Machine-learning estimates, not calculations

{"compound": "monoclinic HfO2", "system": "extra, interstitial Na atom beside Sr replacing a Hf atom", "method": "ML-HSE06", "remark": "shallow levels aren't counted", "position of the +1/-1 level above the VBM [eV]": 1.05}
{"compound": "SiC", "space_group": "P63mc", "system": "Ti_int(0), 4H", "method": "ML-predicted r2SCAN", "migration barrier [eV]": 2.64}
{"compound": "α-Al2O3", "space_group": "R-3c", "system": "C_O-V_Al complex", "method": "ML-predicted HSE06", "binding energy (positive if they attract) (between neutral defects) [eV]": 7.72}